Estimates, from a fitted model

Table. ML-estimated bandgap [eV].
Na₂.₅K₂.₅AgGe₂S₇: 2.8
Nd₃Si₁.₅₆Ge₀.₄₄O₈I: 4.7
Ba₄Sb₂H₃F₁₁: 3.3
B₂Ca₀.₆H₈Sr₀.₄: 6.8
NaH0.15Cl0.85: 6.9
Mg₅CuO₆: 2.7
TiSiO₄: 4.2
RbBe2In3O7: 3.5
Cd₂Os₂O₆.₈N₀.₂: 0.31
LuMn₃PSe₇: 1.8
K₄Ge₃Se₁₄: 2.0
TmMnSbO: 0.69
TiS₁.₉Se₀.₁: 0.59
Zn₁.₉Ni₀.₁PN₃: 3.6
GdSbYO₄F: 3.4
Ni₀.₅Sn₀.₅O: 1.5
RbEuGeS₄ (P2₁, #4): 1.7
Ga₀.₉Hg₀.₁Sb₀.₉₅Te₀.₀₅: 0.59
RbB₁₅: 0.9
InS0.7Te0.3: 1.4
Al₂Cu₂Se₃S: 2.9
NaAs₃F₁₀: 5.9
Sr₃YZn₆SbAs₆: 0.60
TlV(PO4)2: 2.1